# Machine-learning estimates

[ML-r²SCAN] MgSbO₃F (space group P2₁), (001) surface: tensile surface stress averaged over directions = 0.54 N/m
[ML-r²SCAN] Ag2In2TeS3 (space group C2), (11-1) surface: tensile surface stress averaged over directions = 0.22 N/m